Surrogate-model predictions

anatase TiO$_{2}$, F–vacancy pair moving on the O sublattice, q = +3 | ML-predicted HSE06 | migration barrier 1.35 eV
rutile SnO$_{2}$, As–Cr defect pair ($\mathrm{As_{O}}$–$\mathrm{Cr_{i}}$) | estimated HSE06 | complex binding energy (neutral pair from neutral constituents, > 0 is attractive) 1.6 eV
HfO2 (space group Pca21), Si on O's site next to interstitial Li | estimated HSE06 (remark: shallow levels aren't counted) | (3+/+) defect level above the top of the valence band 2.78 eV
AlN, I-on-N substitution neighboring a vanadium interstitial defect | ML-estimated HSE06 (remark: shallow levels aren't counted) | (0/-) defect level above the top of the valence band 5.26 eV
α-Al2O3 (space group R-3c), P on O's site next to Zn on Al's site | estimated HSE06 (remark: shallow levels aren't counted) | (-/2-) defect level above the top of the valence band 4.29 eV
cubic BAs (space group No. 216), Ta–vacancy defect pair ($\mathrm{Ta_{B}}$–$\mathrm{V_{B}}$) | ML-estimated HSE06 (remark: shallow levels aren't counted) | (0/-) defect level above the top of the valence band 0.82 eV
4H-SiC, Ti–Be defect pair ($\mathrm{Ti_{C}}$–$\mathrm{Be_{i}}$) | ML-estimated HSE06 | complex binding energy (neutral pair from neutral constituents, > 0 is attractive) 0.8 eV
Si, Si–Si defect pair ($\mathrm{Si_{i}}$–$\mathrm{Si_{i}}$) | ML-HSE06 | complex binding energy (neutral pair from neutral constituents, > 0 is attractive) 3.64 eV
baddeleyite (ZrO$_{2}$), Zn–Na defect pair ($\mathrm{Zn_{Zr}}$–$\mathrm{Na_{i}}$) | ML-HSE06 | complex binding energy (($\mathrm{Zn_{Zr}}$-$\mathrm{Na_{i}}$)$^{2+}$ formed from $\mathrm{Zn_{Zr}}^{+}$ + $\mathrm{Na_{i}}^{+}$, > 0 is attractive) 0.48 eV
BN (space group No. 216), Be–Ti defect pair ($\mathrm{Be_{B}}$–$\mathrm{Ti_{B}}$) | ML-predicted HSE06 (remark: shallow levels aren't counted) | (0/-) defect level above the top of the valence band 4.58 eV
beta-Si$_{3}$N$_{4}$, Ca–Ga defect pair ($\mathrm{Ca_{Si}}$–$\mathrm{Ga_{N}}$) | surrogate HSE06 (remark: shallow levels aren't counted) | (2-/3-) defect level above the top of the valence band 5.28 eV
alpha-quartz SiO$_{2}$, N–Zn defect pair ($\mathrm{N_{O}}$–$\mathrm{Zn_{Si}}$) | ML-predicted HSE06 | complex binding energy (($\mathrm{N_{O}}$-$\mathrm{Zn_{Si}}$)$^{0}$ formed from $\mathrm{N_{O}}^{0}$ + $\mathrm{Zn_{Si}}^{0}$, > 0 is attractive) 2.73 eV